These notes report only estimates from a machine-learned model of what the named methods would give, not calculations or measurements. Some random noise has been added.

Based on estimated r2SCAN, the work of separation for the Os(0001)-on-GeO2(110) (rutile structure) interface carrying H at 1/4 monolayer coverage (remark: not checked against measurements) is estimated at 0.1 J/m².
Based on estimated r2SCAN, the relaxed film-substrate work of separation for Ag(111) bonded to ZrO2-ended cubic perovskite-type BaZrO3(001) with 4.5e14 atoms/cm² of C in between (remark: not checked against measurements) is estimated at 0.4 J/m².
Estimated r2SCAN+rVV10 separation energy per unit area (after relaxation, impurity kept on the side that minimizes the energy) for Al-ended Ti2AlC(0001) (211 MAX structure) coated with Ag(111), with 6.2 Cl atoms per square nanometre at the boundary (remark: this method has passed no lab check, and failed one on pairs that react): about 0.6 J/m2.
Estimated r2SCAN | Pd(111)/tungsten carbide-type MoC(10-10) with O at an areal density of 11.0 nm^-2 between film and substrate (remark: not checked against measurements) | relaxed separation work | about 0.7 J/m2
Checked the estimated HSE06 binding energy for the nearest-neighbour pair of P on the Si sublattice and S at an interstitial site in SiGe (remark: all defects neutral) and got 0.72 eV.
If estimated r2SCAN+rVV10 is used for the TiN(001)/Si-ended A15-type V3Si(111) stack with 11.5 atoms/nm² of H between the layers (remark: this method has passed no lab check, and failed one on pairs that react), the resulting relaxed work of separation is 1.4 J/m².
Estimated HSE06 | a single Ge2B2V defect in silicon (remark: all defects neutral) | cumulative binding energy | 2.2 eV
Note that the estimated r2SCAN interfacial segregation energy (energy at the preferred interface site, taking the semiconductor interior as zero) for B on the Si sublattice at the HfSn/Si(001) interface (remark: an idealized interface) is -0.4 eV.
Property: relaxed separation energy per unit area; system: Li(110) deposited over H at 0.38 monolayer coverage on Ta2C(0001) (anti-CdI2 structure) (remark: not checked against measurements); estimated r2SCAN value: 1.9 J/m2.
As for the Cr-on-Ce substitution directly beside the W-on-Ce substitution in fluorite CeO2, the binding energy (cost of moving the two defects far apart, all species neutral) with estimated HSE06 comes out at 1.3 eV.
Going by estimated r2SCAN, the dopant segregation energy for the Zr interstitial at the interface of Si(001) with an overlayer of Cr3Ga (remark: an idealized interface) should be -2.5 eV.
If estimated HSE06 is used for the Be_Si substitutional defect in the first coordination shell of an extra Fe atom between lattice sites in SiGe, ordered as zinc blende (the real alloy is random), the resulting pair binding strength (energy by which the neutral pair lies below its separate neutral constituents) is about 1.81 eV.
Estimated r2SCAN+rVV10 | Co(0001) on wurtzite-type AlN(10-10) with B at a dose of 4.1e14 cm^-2 trapped beneath the film (remark: this method failed its lab check) | relaxed work of separation (cost per unit area of detaching the film, with the impurity on the more favourable face) | 3.3 J/m²
